Surrogate-model predictions

crystal	method	remark	separation work [J m-2]
R-3 ZnPdF6(0001) on P63mc BeO(11-20)	estimated r2SCAN+rVV10	-	0.62
rock-salt NbN(100)/NdZn(110) stack	estimated r2SCAN+rVV10	-	2.02
P63/mmc Sr(0001) on I41/amd GdVO4(100)	estimated r2SCAN+rVV10	this method failed a lab check: work of separation	1.83
NbPd3(101)/SrTe(100) stack	estimated r2SCAN+rVV10	this method failed a lab check: work of separation	1.4
P6/mmm LaGa2(0001) on P63/mmc Na3P(0001)	estimated r2SCAN+rVV10	this method failed a lab check: work of separation	0.92
P-6m2 MoC(10-10) on R-3m Sr2NBr(10-14)	estimated r2SCAN+rVV10	this method failed a lab check: work of separation	1.32
Ta3B2(110)/ThGe(100) stack	estimated r2SCAN+rVV10	-	3.14
Im-3m Mo(110) on P63/mcm Hf5Ge3(0001)	estimated r2SCAN+rVV10	-	4.08
P-6m2 NbN(10-10) on Pbam PbZrO3(001)	estimated r2SCAN+rVV10	this method failed a lab check: work of separation	1.85
Fm-3m Pt(111) on R32 Ni3Se2(10-11)	estimated r2SCAN+rVV10	-	2.28
Ag2SiO3(011)/PtO2(010) stack	estimated r2SCAN+rVV10	-	1.59
ZrRh3(111)/HfS2(0001) stack	estimated r2SCAN+rVV10	this method failed a lab check: work of separation	1.7